Machine-learning estimates, not calculations

ML-HSE06 hybrid DFT predicts that a defect pair of hafnium substituting for silicon and the chromium interstitial (Hf_Si–Cr_i) in 4H-SiC has a binding energy Eb (energy cost of separating the pair) for (Hf_Si-Cr_i)⁺² from Hf_Si⁰ + Cr_i⁺² of 0.51 eV. ML-r2SCAN meta-GGA gives As migration by the interstitial mechanism in HfO2 [P21/c] (monoclinic, charge +5) a migration barrier of 2.77 eV. estimated HSE06 hybrid DFT gives a defect pair of nitrogen substituting for oxygen and the fluorine interstitial (N_O–F_i) in α-Al2O3 (remark: shallow levels aren't counted) a trap level Et − Ev (+4/+3) of 0.35 eV. ML-predicted HSE06 hybrid DFT predicts that As on Si's site next to interstitial Cr in diamond cubic Si [Fd-3m] has a binding energy Eb (energy cost of separating the pair) for neutral defects of 0.16 eV.